1. monoclinic ordered EuTiSi0.5Ge0.5O5 (C2/c): ML-r2SCAN+U modulus of elasticity in shear 64 GPa
2. Re12Ge3Te2As18Se (Pm): ML-LDA modulus of elasticity in shear 109 GPa